Machine-learning estimates, not calculations

According to ML-predicted r²SCAN+rVV10, YPt2(111) covered by Pd(111) has a work of separation of 4.2 J/m².

At the ML-predicted r²SCAN+rVV10 level, NbRu(110) covered by Ru(10-11) shows a work of separation of 5.54 J/m².

At the ML-predicted r²SCAN+rVV10 level, Ta6S(100) covered by RuAl(110) shows a work of separation of 4.03 J/m².

At the ML-predicted r²SCAN+rVV10 level, P63/mmc ZrNi3(10-10) on Fmmm Rb2P3(111) (remark: this method failed a lab check: work of separation) shows a work of separation of 2.02 J/m².

According to ML-predicted r²SCAN+rVV10, MgAs4(101) covered by NbPd3(001) (remark: this method failed a lab check: work of separation) has a work of separation of 2.48 J/m².

At the ML-predicted r²SCAN+rVV10 level, Nb2Se9(001) covered by ThRh3(100) (remark: this method failed a lab check: work of separation) shows a work of separation of 3.32 J/m².

At the ML-predicted r²SCAN+rVV10 level, FePt(101) covered by Ti2GaC(0001) shows a work of separation of 4.8 J/m².

At the ML-predicted r²SCAN+rVV10 level, ZrSe3(001) covered by CuGaS2(101) shows a work of separation of 0.31 J/m².

At the ML-predicted r²SCAN+rVV10 level, La(001) on Ta2C(0001) (anti-CdI2 structure) (remark: this method has passed no lab check, and failed one on pairs that react) shows a work of separation of 2.95 J/m².

According to ML-predicted r²SCAN+rVV10, P4/mmm MnIr(112) on P4/mmm TaRu(101) has a work of separation of 4.52 J/m².

At the ML-predicted r²SCAN+rVV10 level, Se(10-10) covered by TaB(010) (remark: this method failed a lab check: work of separation) shows a work of separation of 3.7 J/m².

At the ML-predicted r²SCAN+rVV10 level, BeSiN2(010) covered by PdCu3(110) (remark: this method failed a lab check: work of separation) shows a work of separation of 2.1 J/m².

According to ML-predicted r²SCAN+rVV10, ScNiBi(100) covered by CuMnAs(100) (remark: this method failed a lab check: work of separation) has a work of separation of 1.93 J/m².

According to ML-predicted r²SCAN+rVV10, RuB2(001) covered by Mg(10-11) has a work of separation of 3.19 J/m².

At the ML-predicted r²SCAN+rVV10 level, Nb5Se4(100) covered by NbGe2(10-10) shows a work of separation of 1.28 J/m².

At the ML-predicted r²SCAN+rVV10 level, Ru2Si(010) covered by ThN(100) shows a work of separation of 2.95 J/m².

At the ML-predicted r²SCAN+rVV10 level, HfB2(0001) covered by PtSe2(0001) shows a work of separation of 2.73 J/m².

At the ML-predicted r²SCAN+rVV10 level, Ge4As2Te7(0001) covered by Ru(10-11) (remark: this method failed a lab check: work of separation) shows a work of separation of 2.09 J/m².

According to ML-predicted r²SCAN+rVV10, CoSi2(110) covered by Al(111) has a work of separation of 2.67 J/m².

According to ML-predicted r²SCAN+rVV10, Pm-3m PdCu3(111) on P-3m1 Ba5Nb4O15(0001) (remark: this method failed a lab check: work of separation) has a work of separation of 0.7 J/m².

At the ML-predicted r²SCAN+rVV10 level, KMgF3(100) covered by FePd(101) (remark: this method failed a lab check: work of separation) shows a work of separation of 0.58 J/m².

According to ML-predicted r²SCAN+rVV10, PdCu3(100) covered by Ho(10-10) has a work of separation of 3.54 J/m².

At the ML-predicted r²SCAN+rVV10 level, rhombohedral Ga2O3(0001) covered by AlPO4(0001) shows a work of separation of 2.23 J/m².

According to ML-predicted r²SCAN+rVV10, GaP(110) covered by CaCd2As2(0001) has a work of separation of 0.7 J/m².